Machine-learning estimates, not calculations

At the surrogate HSE06 level, Fe on W's site next to interstitial Co in bulk 2H-WSe2 shows a fixed-charge binding energy for Fe_W(-2) + Co_i(+1) → Fe_W–Co_i(-1) of 1.05 eV.
According to ML-predicted HSE06, a complex of Mg substituting for Ge and a Cl interstitial in diamond-cubic Ge in Fd-3m has a Fermi-level-dependent binding energy at the conduction band's bottom of 1.11 eV.
At the ML-estimated HSE06 level, the Fe_Al-Be_i complex in wurtzite AlN in P63mc shows a pair binding energy at total charge +1 of 2.12 eV.
At the ML-HSE06 level, O in place of one N atom beside substitutional Be on the Si sublattice in Si2N2O in Cmc21 shows a binding energy at E_F = mid-gap of 3.12 eV.
At the ML-predicted HSE06 level, the 1NN complex of C substituting for Si with Al occupying one Ge site in SiGe, ordered as zinc blende (the real alloy is random) shows a E_B (neutral) of 0.38 eV.
According to ML-HSE06, a complex of scandium at a hafnium site and interstitial copper in HfZrO4 in Pc (an ordered alloy) has a neutral binding energy of 4.7 eV.
At the ML-estimated HSE06 level, a nearest-neighbor pair of a C interstitial and C on the O site in alpha-quartz SiO2 shows a stabilization energy of the pair in C_O(0) + C_i(+2) → C_O–C_i(+2) of 4.22 eV.
At the estimated HSE06 level, Sc occupying one Ga site as a nearest neighbour of substitutional Si on the N site in wurtzite GaN shows a neutral complex dissociation energy of 0.01 eV.
At the ML-estimated HSE06 level, the Mg_Y-Te_O complex in bixbyite Y2O3 shows a pair binding energy for a Fermi level at the conduction band's bottom of 0.7 eV.
At the ML-estimated HSE06 level, the Pd-on-Si substitution next to Fe at an interstitial site in diamond cubic Si in Fd-3m shows a complex binding energy, Pd_Si(0) + Fe_i(0) → Pd_Si–Fe_i(0) of 0.98 eV.
At the surrogate HSE06 level, one P atom in place of a host In atom and Al on the In sublattice side by side in crystalline InGaZnO4, with Ga and Zn ordered in rows shows a binding energy (positive if they attract) (Al_In(0) + P_In(0) → Al_In–P_In(0)) of 0.19 eV.
According to ML-estimated HSE06, a Na atom at an interstitial site beside Al on the Hf site in polar orthorhombic HfO2 has a binding energy (positive if they attract) (Al_Hf(0) + Na_i(+1) → Al_Hf–Na_i(+1)) of 0.57 eV.
At the ML-estimated HSE06 level, the nearest-neighbour configuration of the Na interstitial and substitutional In on the Zr site in monoclinic ZrO2 shows a binding energy (positive if they attract) (Fermi level at mid-gap) of 0.47 eV.
At the estimated HSE06 level, Te occupying one N site as a nearest neighbour of substitutional O on the N site in β-Si3N4 in P63/m shows a binding energy with pair and constituents neutral of 2.64 eV.
At the estimated HSE06 level, the first-neighbour pair formed by the C-on-Zn substitution and an empty Zn lattice site in B4 ZnO shows a fixed-charge binding energy (q = +2) of 1.44 eV.
At the ML-HSE06 level, Be at an interstitial site in the first coordination shell of the O_C substitutional defect in 4H-SiC shows a charge-conserving binding energy for O_C(+2) + Be_i(+2) → O_C–Be_i(+4) of -2.09 eV.
According to surrogate HSE06, Be on the Al sublattice and the Al monovacancy on neighbouring sites in α-Al2O3 has a pair binding energy at total charge -2 of 0.41 eV.
At the estimated HSE06 level, N substituting for As adjacent to one Fe atom in place of a host Ga atom in zinc-blende GaAs shows a charge-neutral pair binding energy of 0.24 eV.
According to ML-estimated HSE06, one Cr atom in an interstitial position and P on the C sublattice side by side in C in Fd-3m has an association energy for P_C(+1) + Cr_i(-1) → P_C–Cr_i(0) of 2.49 eV.
At the ML-HSE06 level, As in place of one O atom paired with a Ga interstitial in β-Ga2O3 shows a binding energy at E_F = mid-gap of 1.2 eV.
According to ML-estimated HSE06, Ge on B's site next to Sc on B's site in bulk hexagonal BN has a complex binding energy, Ge_B(+1) + Sc_B(0) → Ge_B–Sc_B(+1) of 0.19 eV.
According to estimated HSE06, the Li_Sn-C_i pair in romarchite (SnO) has a binding energy for E_F pinned at mid-gap of 1.4 eV.
According to ML-estimated HSE06, As on In's site next to Te on P's site in zinc-blende InP has a binding energy (positive if they attract) (As_In(+2) + Te_P(+1) → As_In–Te_P(+3)) of -0.77 eV.
According to estimated HSE06, As substituting for Hf beside Al in place of one Si atom in HfSiO4 in I41/amd has a fixed-charge binding energy for Al_Si(-1) + As_Hf(-3) → Al_Si–As_Hf(-4) of -0.82 eV.